Surrogate-model predictions

surrogate r2SCAN+rVV10 gives Pm-3m Ti3AlN (110) on Fm-3m cesium hexachlorostannate (110) (remark: this method failed a lab check: work of separation) a work of separation (WoS) of 1.77 J/m².
surrogate r2SCAN+rVV10 gives the β-YF3-structured yttrium fluoride (111)–gallium (010) interface (remark: this method failed a lab check: a work of adhesion's change between two substrates) an interfacial cleavage energy of 0.44 J/m².
surrogate r2SCAN+rVV10 gives I4/mcm dimolybdenum boride (001) on Im-3m Ir3Ge7 (100) a work of separation (WoS) of 3.6 J/m².
surrogate r2SCAN+rVV10 gives P63/mmc rhodium monotelluride (10-11) on Pnma nickel germanide (101) a work of separation (WoS) of 2.37 J/m².